# Properties predicted by machine learning for known or invented materials

With ML-r2SCAN, we obtain for intermetallic LaMg2Pd (Cmcm) a bulk resistivity at room temperature of 44.5 μΩ·cm. Calculations on the thallium tungsten oxide Tl4WO5 (P4/n) with ML-r2SCAN (remark: without LO-TO splitting) yield an ω_max(Γ) of 788 cm^-1. Calculations on a L21 Co2FeAl(110)/trigonal Mg4Ta2O9(0001) Schottky contact, fit 2 with ML-r2SCAN+rVV10 with HSE06 band edges (remark: this method failed a lab check) yield an n-type SBH of 3.15 eV. Calculations on 1L-BiOBr contacted by As(0001) with ML-r2SCAN+rVV10 yield an unrelaxed work of adhesion of 0.24 J m⁻². Calculations on the cesium beryllium fluoride CsBeF3 (P212121) with ML-HSE06 yield an estimated electronic band gap of 9.25 eV. With ML-HSE06 on a learned potential's paths, we obtain for N migration by the vacancy mechanism in ScGaSbN (C2/c) (charge: -3, path: the easiest) a migration barrier Em of 1.48 eV. With ML-r2SCAN+U and HSE06, we obtain for the silver indium nickel fluoride AgInNiF6 (P-4m2) a static εr of 6.13. With ML-r2SCAN+rVV10, we obtain for the Hf(0001)–LaB6(111) interface (remark: this method failed a lab check) a work of interfacial separation per unit area of 3.23 J m⁻². With ML-r2SCAN+rVV10, we obtain for Fm-3m TiN(100) on P-4m2 InGaAs2(100) [zincblende (110)] (remark: this method failed a lab check) an interface separation energy of 0.81 J m⁻². Calculations on melt-quenched amorphous W36B52Ta12 with ML-r2SCAN (remark: a learned potential made the glass; the modulus is about 15% above a fully relaxed glass's) yield a Young's modulus of 300 GPa. Calculations on Sc2ZrGeN (Cmcm) with ML-revTPSS yield a ΔEf of -1.27 eV/atom. Calculations on melt-quenched amorphous Al0.84La0.1Mg0.06O0.895N0.383 with ML-HSE06 (remark: a learned potential made the glass) yield an estimated E_gap (incl. tail states) of 3.92 eV. With ML-HSE06, we obtain for F on O's site in Mg2GeO4 (Fd-3m) (remark: further charges may be stable) a (+/0) level relative to the valence band maximum of 4.20 eV. With ML-r2SCANh, we obtain for Mg2Ge (magnesium germanide) (Fm-3m) a static εr of 18.8. Calculations on NaCeO2 (R-3m) with ML-r2SCAN+rVV10 and HSE06 yield a high-frequency dielectric constant of 3.50. With ML-r2SCAN+rVV10, we obtain for V4SnBPC (P-6m2) a compression modulus of 187 GPa.